Predictions of a model fitted to DFT for real and hypothetical materials:

| Formula | Space group | System | Theory | Remark | Defect formation energy E^f for a mid-gap Fermi level [eV] |
|---|---|---|---|---|---|
| ZrMgO3 | Pnma | copper-for-magnesium substitution, at the chemical potential limit most favorable to the defect | ML-r2SCAN with HSE06 band edges | further charges may be stable | 0.48 |